ML-DFT (r2SCAN) gives cubic Pd<sub>2</sub>Sc<sub>2</sub>O<sub>7</sub> [Fd-3m, cubic] a vibrational free energy at 600 K of -21 meV/atom.
ML-r2SCAN+rVV10 with HSE06 band edges predicts that a trigonal MgBr<sub>2</sub> (0001)/tetragonal Cu<sub>2</sub>S (102) junction has a conduction band step from Cu<sub>2</sub>S to MgBr<sub>2</sub> of 1.4 eV.
ML-DFT (r2SCAN) predicts that orthorhombic GdZn [Cmcm, orthorhombic] has a universal anisotropy index (5G_V/G<sub>R</sub> + K<sub>V</sub>/K<sub>R</sub> − 6) of 1.4.
ML-DFT (r2SCAN) gives NbVW2 [F-43m] a volume-normalized absorption cross section of a small nanosphere in water (700–1350 nm) of 4.7 μm²/μm³.
ML-DFT (r2SCAN) predicts that orthorhombic MoNi<sub>2</sub>Ir [Pmmm, orthorhombic] has a √⟨v_F²⟩ of 4.1 ×10⁵ m/s.
ML-DFT (r2SCAN) predicts that tetragonal Ti<sub>4</sub>NiSb<sub>2</sub> [I4/mcm, tetragonal] has an optical reflectivity R at 650 nm of 49 %.
ML-r2SCAN+rVV10 gives cubic La<sub>6</sub>Sn<sub>2</sub>NSe [Fm-3m, cubic] a spin-orbit-corrected cohesive energy E<sub>coh</sub> of 5.1 eV atom⁻¹.
ML-DFT (r2SCAN) gives tetragonal NbRh<sub>3</sub>Fe<sub>4</sub> [I4/mmm, tetragonal] a D(E<sub>F</sub>) with spin-orbit interaction of 0.63 per eV per atom.
ML-DFT (r2SCAN) predicts that YFe2 [P63/mmc] has a real part of the dielectric function at 633 nm of -1.
ML-r2SCAN+rVV10 gives monoclinic La<sub>2</sub>Te<sub>2</sub>Pt<sub>7</sub>Se<sub>7</sub>O<sub>22</sub> [P2<sub>1</sub>/m, monoclinic] a largest gap in the vibrational density of states (VDOS) of 50 cm⁻¹.
ML-r2SCAN+U+rVV10 shifted to the HSE06 gap predicts that trigonal PuNiBr<sub>6</sub> [P31m, trigonal] has a n<sub>o</sub>(589 nm) of 2.4.
ML-DFT (r2SCAN) gives orthorhombic Ba<sub>2</sub>Mg<sub>4</sub>GaGe<sub>3</sub> [Amm2, orthorhombic] a wavelength of the dip in reflectivity of 625 nm.
ML-DFT (r2SCAN) gives triclinic ZrSc<sub>6</sub>In<sub>2</sub>Ag<sub>3</sub> [P-1, triclinic] an absorptive part of the interband relative permittivity at 0.75 eV of 43.
ML-DFT (r2SCAN) predicts that orthorhombic Co<sub>3</sub>AlO<sub>6</sub> [Cmc2<sub>1</sub>, orthorhombic] has a hole polaron coupling constant (Froehlich alpha) of 2.3.
ML-DFT (r2SCAN) predicts that monoclinic GaIrS [P2<sub>1</sub>/c, monoclinic] (at 300 K) has a κ-weighted median phonon relaxation time of 39 ps.
ML-r2SCAN+U and HSE06 predicts that rhombohedral Fe<sub>2</sub>AlCrO<sub>6</sub> [R3, rhombohedral] has a C<sub>44</sub> of 109 GPa.